{"compound": "WNi6Zn", "space_group": "P4/mmm", "method": "ML-DFT-r2SCAN", "unscreened plasma frequency [eV]": 2.22}
{"compound": "BPd2", "space_group": "P63/mmc", "method": "ML-DFT-r2SCAN", "unscreened plasma frequency [eV]": 5.24}
{"compound": "Pd12GaSn3", "space_group": "P4/mmm", "method": "ML-DFT-r2SCAN", "unscreened plasma frequency [eV]": 2.83}
{"compound": "La16Mg4AgPt3", "space_group": "P-3m1", "method": "ML-DFT-r2SCAN", "unscreened plasma frequency [eV]": 2.00}
{"compound": "Y3MgIn4Te8", "space_group": "R-3m", "method": "ML-r2SCAN+rVV10", "unscreened plasma frequency [eV]": 1.70}
{"compound": "Sc3MgFe8", "space_group": "R3m", "method": "ML-DFT-r2SCAN", "unscreened plasma frequency [eV]": 3.18}
{"compound": "Y3SnC2", "space_group": "P63/mmc", "method": "ML-DFT-r2SCAN", "unscreened plasma frequency [eV]": 3.85}
{"compound": "HfZrCoNi5P3", "space_group": "P-3m1", "method": "ML-DFT-r2SCAN", "unscreened plasma frequency [eV]": 2.48}